{"formula": "FrK2VO4", "sg": "I-42m", "xc": "ML-r2SCAN+U and HSE06", "static dielectric constant ε_0": 7.9}
{"formula": "CaTa2O6", "sg": "Pnma", "xc": "ML-r2SCANh", "static dielectric constant ε_0": 38.4}
{"formula": "Ac4Al3CrO12", "sg": "Im-3m", "xc": "ML-r2SCAN", "static dielectric constant ε_0": 25.5}
{"formula": "BiB3O6", "sg": "Pna21", "xc": "ML-r2SCAN", "static dielectric constant ε_0": 17.4}
{"formula": "KBi2F7", "sg": "C2/c", "xc": "ML-r2SCAN", "static dielectric constant ε_0": 20.9}
{"formula": "CaFeNbO5", "sg": "C2/c", "xc": "ML-r2SCAN+U and HSE06", "static dielectric constant ε_0": 46.1}
{"formula": "Li2SO4", "sg": "Fd-3m", "xc": "ML-r2SCANh", "static dielectric constant ε_0": 7.8}
{"formula": "LiScW3O8", "sg": "P3m1", "xc": "ML-r2SCAN+U and HSE06", "static dielectric constant ε_0": 13.0}
{"formula": "CoMnSc2O6", "sg": "P21/c", "xc": "ML-r2SCAN+U and HSE06", "static dielectric constant ε_0": 21.4}
{"formula": "K2MgAuAs", "sg": "P63/mmc", "xc": "ML-r2SCAN", "static dielectric constant ε_0": 12.8}
{"formula": "CsZr3CoSi3P3O18", "sg": "P-1", "xc": "ML-r2SCAN+U and HSE06", "static dielectric constant ε_0": 7.8}
{"formula": "Ge2O(BO3)2", "sg": "P21", "xc": "ML-r2SCAN", "static dielectric constant ε_0": 4.47}
{"formula": "Sr2InGaO5", "sg": "Pm-3n", "xc": "ML-r2SCAN", "static dielectric constant ε_0": 20.4}
{"formula": "HfV2O5", "sg": "Cmcm", "xc": "ML-r2SCAN+U and HSE06", "static dielectric constant ε_0": 13.0}
{"formula": "YZnAsS", "sg": "P4/nmm", "xc": "ML-r2SCANh", "static dielectric constant ε_0": 21.9}
{"formula": "KCr2In3H6O14", "sg": "P21", "xc": "ML-r2SCAN", "static dielectric constant ε_0": 7.8}